Estimates for ideal, clean interfaces

Crystal & Theory & Remark & Work of separation per unit area [J m-2] \\
\hline
hexagonal TaB$_2$(10$\bar{1}$1) deposited on fcc Co(110) & ML-estimated r2SCAN+rVV10 & - & 3.59 \\
R-3c Ni3C(10-14) on I4/mmm TaNi2(001) & ML-estimated r2SCAN+rVV10 & - & 4.4 \\
orthorhombic V$_2$C(110) deposited on CsCl-type TbZn(100) & ML-estimated r2SCAN+rVV10 & - & 3.69 \\
monoclinic CuAl(10$\bar{1}$) deposited on tetragonal Zr$_2$Ni(101) & ML-estimated r2SCAN+rVV10 & - & 3.57 \\
hexagonal LaGa$_2$(10$\bar{1}$2) deposited on cubic BaSnO$_3$(110) & ML-estimated r2SCAN+rVV10 & this method failed a lab check: work of separation & 2.28 \\
rhombohedral KSmS$_2$(10$\bar{1}$4) deposited on orthorhombic CsPbBr$_3$(010) & ML-estimated r2SCAN+rVV10 & - & 0.6 \\
Fm-3m Ag(110) on I-42m Ag2BaGeS4(110) & ML-estimated r2SCAN+rVV10 & this method failed a lab check: work of separation & 1.27 \\
rhombohedral LaCuO$_2$(11$\bar{2}$0) deposited on tetragonal Pr$_2$O$_2$Te(101) & ML-estimated r2SCAN+rVV10 & - & 0.99 \\
hexagonal PtSn(10$\bar{1}$0) deposited on tetragonal ZnGeP$_2$(100) & ML-estimated r2SCAN+rVV10 & this method failed a lab check: work of separation & 1.49 \\
hexagonal TiB$_2$(0001) deposited on hexagonal HfB$_2$(0001) & ML-estimated r2SCAN+rVV10 & - & 8.71 \\
α-MoB(001) deposited on trigonal La$_2$O$_3$(01$\bar{1}$1) & ML-estimated r2SCAN+rVV10 & this method failed a lab check: work of separation & 1.33 \\
I41/amd YSi2(103) on P63/mmc BaAgP(0001) & ML-estimated r2SCAN+rVV10 & this method failed a lab check: work of separation & 0.63 \\